Machine-learning estimates, not calculations

estimated r²SCAN predicts that Re_{i} diffusion in bulk 2H-WSe2 [P63/mmc, #194] (q = +2) has a migration barrier of 1.57 eV.

surrogate r²SCAN gives Sn_{i} diffusion in wurtzite ZnO [P63mc, #186] (q = 0) a migration barrier of 0.9 eV.

ML-predicted r²SCAN gives Pt_{i} diffusion in zinc blende BAs [F-43m, #216] (q = 0) a migration barrier of 1.18 eV.

estimated r²SCAN predicts that Si_{i} diffusion in zinc blende ZnTe [F-43m, #216] (q = +1) has a migration barrier of 0.64 eV.

ML-r²SCAN predicts that Mn migration by the vacancy mechanism in ZnSe [F-43m] (zinc-blende, on Zn's site, paired with a vacancy of Zn, charge 0) has a migration barrier of 1.56 eV.

ML-r²SCAN predicts that vacancy-mediated Cd diffusion on the Al sublattice in corundum Al2O3 [R-3c, #167] (q = -4) has a migration barrier of 2.39 eV.

estimated r²SCAN gives S_{i} diffusion in ordered zinc blende Si0.5Ge0.5 [F-43m, #216] (q = +2) a migration barrier of 1.28 eV.

ML-estimated r²SCAN gives Te migration by the interstitial mechanism in SrTiO3 [I4/mcm] (tetragonal, charge +2) a migration barrier of 1.22 eV.

ML-predicted r²SCAN predicts that vacancy-mediated H diffusion on the C sublattice in 4H-SiC [P63mc, #186] (q = -1) has a migration barrier of 3.43 eV.

ML-predicted r²SCAN predicts that Au_{i} diffusion in diamond-cubic Ge [Fd-3m, #227] (q = +1) has a migration barrier of 0.18 eV.

ML-r²SCAN gives vacancy-mediated Mn diffusion on the Mg sublattice in rock salt MgO [Fm-3m, #225] (q = +3) a migration barrier of 3.31 eV.

ML-predicted HSE06 predicts that vacancy-mediated Se diffusion on the O sublattice in tetragonal ZrO2 [P42/nmc, #137] (q = 0) has a migration barrier of 2.84 eV.